Estimated by a model fitted to DFT

surrogate r²SCAN+rVV10 gives rhombohedral LiPb(01-12) grown on orthorhombic PtGe(101) a work of separation of 1.71 J/m². surrogate r²SCAN+rVV10 predicts that cubic V3Sn(110) grown on orthorhombic Fe3Al2Si4(010) has a work of separation of 4.9 J/m². surrogate r²SCAN+rVV10 predicts that hexagonal Sc5Si3(0001) grown on orthorhombic Ag2BaSnS4(010) (remark: this method failed a lab check: work of separation) has a work of separation of 2.35 J/m². surrogate r²SCAN+rVV10 gives Cmc21 Rb2Se3(110) on I41/a SrWO4(101) a work of separation of 0.5 J/m². surrogate r²SCAN+rVV10 predicts that tetragonal Ti2N(110) grown on orthorhombic CaBr2(100) (remark: this method failed a lab check: work of separation) has a work of separation of 0.83 J/m². surrogate r²SCAN+rVV10 predicts that Ibam SiSe2(100) on R-3m CuRhO2(01-12) has a work of separation of 0.46 J/m². surrogate r²SCAN+rVV10 gives cubic Nb(110) grown on tetragonal CuInTe2(001) (remark: this method failed a lab check: work of separation) a work of separation of 2.24 J/m². surrogate r²SCAN+rVV10 gives cubic VTc(110) grown on cubic TiN(100) a work of separation of 2.59 J/m². surrogate r²SCAN+rVV10 predicts that hexagonal Nb3Te4(10-10) grown on orthorhombic IrGe(001) has a work of separation of 1.72 J/m². surrogate r²SCAN+rVV10 gives cubic CoSi2(110) grown on cubic ZnS(110) (remark: this method failed a lab check: work of separation) a work of separation of 1.45 J/m². surrogate r²SCAN+rVV10 predicts that cubic AcH2(111) grown on hexagonal AuSn(10-11) has a work of separation of 1.67 J/m². surrogate r²SCAN+rVV10 gives orthorhombic KCuO2(010) grown on trigonal SrZn2As2(10-11) a work of separation of 0.3 J/m². surrogate r²SCAN+rVV10 predicts that hexagonal Lu(10-11) grown on cubic RhSi(100) has a work of separation of 3.64 J/m². surrogate r²SCAN+rVV10 predicts that Ce(001) deposited on B-terminated NbB2(0001) (remark: this method has passed no lab check, and failed one on pairs that react) has a work of separation of 4.51 J/m². surrogate r²SCAN+rVV10 predicts that P63/mcm Sc5Ge3(0001) on F-43m GaAs(111)B (remark: this method failed a lab check: work of separation) has a work of separation of 2.47 J/m². surrogate r²SCAN+rVV10 gives orthorhombic SrRuO3(010) grown on tetragonal NbIr(101) a work of separation of 4.33 J/m². surrogate r²SCAN+rVV10 gives tetragonal CaO2(001) grown on cubic Li3Sb(100) a work of separation of 1.09 J/m². surrogate r²SCAN+rVV10 predicts that orthorhombic Mo2C(111) grown on tetragonal TiH2(112) has a work of separation of 3.13 J/m². surrogate r²SCAN+rVV10 predicts that hexagonal Ti2AlC(0001) grown on cubic YSb(100) has a work of separation of 2.5 J/m². surrogate r²SCAN+rVV10 predicts that rhombohedral IrF3(10-11) grown on cubic CaO(100) has a work of separation of 1.75 J/m². surrogate r²SCAN+rVV10 predicts that rhombohedral AlF3(01-12) grown on rhombohedral KLaTe2(10-14) has a work of separation of 0.61 J/m². surrogate r²SCAN+rVV10 gives cubic HfN(100) grown on cubic CuAu3(110) a work of separation of 2.48 J/m². surrogate r²SCAN+rVV10 predicts that P21/c LaVO4(010) on I-42d CdSiAs2(110) has a work of separation of 0.93 J/m². surrogate r²SCAN+rVV10 gives orthorhombic Ba2ZnAs2(110) grown on tetragonal TeO2(110) a work of separation of 1.45 J/m².